Estimated by a model fitted to DFT

According to ML-HSE06, the S_O-V_La complex in rhombohedral LaAlO3 (remark: shallow levels aren't counted) has a distance of the +5/+3 level below the conduction band of 4.73 eV.

According to surrogate HSE06, a complex of Re substituting for Si and a single O vacancy at nearest-neighbour separation in alpha-quartz SiO2 (remark: shallow levels aren't counted) has a CBM-referenced depth of ε(+3/+2) of 7.02 eV.

At the estimated HSE06 level, a N_O substitution beside carbon on the hafnium site in HfZrO4 [Pc] (an ordered alloy) (remark: shallow levels aren't counted) shows an energy of the +7/+5 transition below the conduction band bottom of 4.79 eV.

At the surrogate HSE06 level, a Mg atom occupying a W site paired with substitutional Na on the W sublattice in 2H-WS2 [P63/mmc] (remark: shallow levels aren't counted) shows a 0/-1 level below the conduction band minimum of 1.43 eV.

According to estimated HSE06, the 1NN complex of the N_i defect with Sn occupying one Mg site in rock-salt MgO (remark: shallow levels aren't counted) has a +3/+2 thermodynamic level below the CBM of 5.28 eV.

At the surrogate HSE06 level, the F_O-S_O pair in quartz-type GeO2 (remark: shallow levels aren't counted) shows a ε(+3/+2) measured down from the conduction band edge of 4.7 eV.

At the ML-estimated HSE06 level, a single Se atom replacing O in the first coordination shell of Li occupying one Ga site in β-Ga2O3 [C2/m] (remark: shallow levels aren't counted) shows a E_C − ε(0/-2) of 1.56 eV.

According to ML-predicted HSE06, Sc at a Hf site paired with interstitial Ni in HfO2 [Pca21] (remark: shallow levels aren't counted) has a transition level below conduction band (+2/+1) of 4.66 eV.